Estimated by a model fitted to DFT

With ML-estimated r2SCAN+rVV10, we obtain for Hf2Si (001) [I4/mcm] on a KZnF3 (100) [Pm-3m] substrate (remark: this method failed a lab check: work of separation) a work of separation of 2.2 J/m². Calculations on SrCN2 (01-12) [R-3m] on an AgAlS2 (101) [I-42d] substrate with ML-estimated r2SCAN+rVV10 yield a work of separation of 0.8 J/m². Calculations on Al (100) [Fm-3m] on a Cu2CdGeTe4 (001) [I-42m] substrate with ML-estimated r2SCAN+rVV10 (remark: this method failed a lab check: work of separation) yield a work of separation of 1 J/m². Calculations on Sc2Te3 (001) [Fddd] on a CdSnP2 (110) [I-42d] substrate with ML-estimated r2SCAN+rVV10 yield a work of separation of 1 J/m². Calculations on HfH2 (101) [I4/mmm] on a Nb3Sn (100) [Pm-3n] substrate with ML-estimated r2SCAN+rVV10 yield a work of separation of 2.5 J/m². With ML-estimated r2SCAN+rVV10, we obtain for MgCu2 (111) [Fd-3m] on a TbZn (100) [Pm-3m] substrate a work of separation of 2.9 J/m². Calculations on TaMoN (001) [P4/nmm] on a Ta2GaC (0001) [P6_3/mmc] substrate with ML-estimated r2SCAN+rVV10 yield a work of separation of 3 J/m². Calculations on Pd13Te3 (111) [Fd-3m] on a CuPN2 (100) [I-42d] substrate with ML-estimated r2SCAN+rVV10 (remark: this method failed a lab check: work of separation) yield a work of separation of 2.8 J/m². With ML-estimated r2SCAN+rVV10, we obtain for Al (111) [Fm-3m] on a ZnGeN2 (100) [Pna2_1] substrate (remark: this method failed a lab check: work of separation) a work of separation of 2 J/m². With ML-estimated r2SCAN+rVV10, we obtain for a Rh (001) coating on Al2O3 (01−12) (corundum type) (remark: this method failed a lab check: a work of adhesion's change between two substrates) a work of separation of 1.8 J/m². With ML-estimated r2SCAN+rVV10, we obtain for HoTe (100) [Fm-3m] on a TiPtGe (100) [F-43m] substrate (remark: this method failed a lab check: work of separation) a work of separation of 2 J/m². Calculations on TaS2 (0001) [P6_3/mmc] on an YbSi2 (10-11) [P6/mmm] substrate with ML-estimated r2SCAN+rVV10 yield a work of separation of 1.1 J/m². With ML-estimated r2SCAN+rVV10, we obtain for LaSn3 (110) [Pm-3m] on a Zr3Te (110) [I-4] substrate a work of separation of 3 J/m². Calculations on C2/m TaAs2(20-1) on Fm-3m AgCl(100) with ML-estimated r2SCAN+rVV10 (remark: this method failed a lab check: work of separation) yield a work of separation of 0.9 J/m². With ML-estimated r2SCAN+rVV10, we obtain for Ta4N5 (100) [I4/m] on a LaAsTe (100) [Pnma] substrate (remark: this method failed a lab check: work of separation) a work of separation of 1.3 J/m². With ML-estimated r2SCAN+rVV10, we obtain for Al (110) [Fm-3m] on a KYS2 (10-14) [R-3m] substrate (remark: this method failed a lab check: work of separation) a work of separation of 0.7 J/m². With ML-estimated r2SCAN+rVV10, we obtain for MnPd (101) [P4/mmm] on a TlF (001) [Pbcm] substrate (remark: this method failed a lab check: work of separation) a work of separation of 1 J/m². Calculations on Cu3Al (100) [Pmmn] on a PdSb2 (111) [Pa-3] substrate with ML-estimated r2SCAN+rVV10 yield a work of separation of 2.3 J/m². With ML-estimated r2SCAN+rVV10, we obtain for ZrO2 (101) [P4_2/nmc] on a Rb2PbCl6 (111) [Fm-3m] substrate a work of separation of 0.5 J/m². With ML-estimated r2SCAN+rVV10, we obtain for Ni2Si (101) [Pnma] on a TlAgTe (001) [Pnma] substrate (remark: this method failed a lab check: work of separation) a work of separation of 1.7 J/m². With ML-estimated r2SCAN+rVV10, we obtain for HfN (100) [Fm-3m] on a K (100) [Im-3m] substrate a work of separation of 0.4 J/m². With ML-estimated r2SCAN+rVV10, we obtain for WB (112) [I4_1/amd] on a MgPd (100) [Pm-3m] substrate a work of separation of 3.7 J/m². With ML-estimated r2SCAN+rVV10, we obtain for P63/mmc Tl(10-11) on I4/mmm In(001) a work of separation of 0.9 J/m². With ML-estimated r2SCAN+rVV10, we obtain for Zn (0001) [P6_3/mmc] on a Pt3Te4 (0001) [R-3m] substrate a work of separation of 0.7 J/m². With ML-estimated r2SCAN+rVV10, we obtain for Pm-3m YbIn(111) on Fddd TiSi2(001) a work of separation of 2.2 J/m². With ML-estimated r2SCAN+rVV10, we obtain for ZrSiSe (001) [P4/nmm] on a BiInO3 (110) [Pna2_1] substrate (remark: this method failed a lab check: work of separation) a work of separation of 0.3 J/m². With ML-estimated r2SCAN+rVV10, we obtain for TaN (11-20) [P-6m2] on a CoAl (110) [Pm-3m] substrate a work of separation of 3.5 J/m². With ML-estimated r2SCAN+rVV10, we obtain for Cmcm Hf3AlN(021) on P21/m ZrTe3(001) a work of separation of 1.7 J/m². With ML-estimated r2SCAN+rVV10, we obtain for P63/mmc Tb(10-10) on Pm-3m ZrRu(100) a work of separation of 4 J/m². Calculations on Ag (111) [Fm-3m] on a Pd3S (001) [Cmcm] substrate with ML-estimated r2SCAN+rVV10 yield a work of separation of 2.1 J/m². With ML-estimated r2SCAN+rVV10, we obtain for PtIn2 (111) [Fm-3m] on a ZrSe2 (0001) [P-3m1] substrate (remark: this method failed a lab check: work of separation) a work of separation of 0.6 J/m². With ML-estimated r2SCAN+rVV10, we obtain for MnPt (101) [P4/mmm] on a Cu3Sn (100) [Pmmn] substrate a work of separation of 3.1 J/m².